{"formula": "SiI2Br", "sg": "Pnma", "case": "(121) surface", "xc": "ML-r2SCAN+rVV10", "ionisation energy [eV]": 6.53}